Estimated by a model fitted to DFT

The Si-Cu pair (Si(O)–Cuᵢ) in monoclinic HfO₂ was studied in ML-estimated HSE06, where its binding energy (positive if they attract) (Si_O(0) + Cu_i(+1) → Si_O–Cu_i(+1)) equals 1.06 eV.